# Estimates from a network trained on simulations for known or invented materials (not simulated directly)

With ML-r²SCAN+rVV10 with HSE06 band edges, we obtain for single-layer HfSe2 supported on TaC(100) (remark: this method failed a lab check) an Ec − EF at the interface of 0.19 eV.
With ML-r²SCAN+rVV10 with HSE06 band edges, we obtain for single-layer TiS3 supported on NiSi2(111) (remark: this method failed a lab check) an Ec − EF at the interface of 0.21 eV.
Calculations on single-layer InSe supported on Pt(110) with ML-r²SCAN+rVV10 with HSE06 band edges (remark: this method failed a lab check) yield an Ec − EF at the interface of 0.59 eV.
With ML-r²SCAN+rVV10 with HSE06 band edges, we obtain for single-layer ZrS2 supported on HfN(100) (remark: this method failed a lab check) an Ec − EF at the interface of 0.32 eV.
Calculations on single-layer PdSe2 supported on MoSi2(110) with ML-r²SCAN+rVV10 with HSE06 band edges (remark: this method failed a lab check) yield an Ec − EF at the interface of 0.83 eV.
Calculations on single-layer GeS supported on V(110) with ML-r²SCAN+rVV10 with HSE06 band edges (remark: this method failed a lab check) yield an Ec − EF at the interface of 1.19 eV.
With ML-r²SCAN+rVV10 with HSE06 band edges, we obtain for monolayer ZrSe2 on Sb(01-12) (remark: this method failed a lab check) an Ec − EF at the interface of 0.23 eV.
Calculations on single-layer SnS supported on Cu(110) with ML-r²SCAN+rVV10 with HSE06 band edges (remark: this method failed a lab check) yield an Ec − EF at the interface of 0.72 eV.